Estimates for ideal, clean interfaces

We ran estimated r²SCAN+rVV10 on R-3m RbLaO2(10-14) on P-4m2 Si3Ge(112) [diamond structure (110)] and found that its interface separation energy is 0.77 J/m^2. We ran estimated r²SCAN+rVV10 on a film of rhombohedral antimony(0001) on cubic tantalum carbide (100) and found that its interface separation energy is 0.76 J/m^2. We ran estimated r²SCAN+rVV10 on a film of face-centered cubic silver(111) on rhombohedral sodium nitrate (10-11) (remark: this method failed a lab check: work of separation) and found that its interface separation energy is 0.34 J/m^2. When a film of cubic iridium(100) on cubic strontium zirconate (110) is calculated with estimated r²SCAN+rVV10 (remark: this method failed a lab check: work of separation), the interface separation energy is 1.89 J/m^2.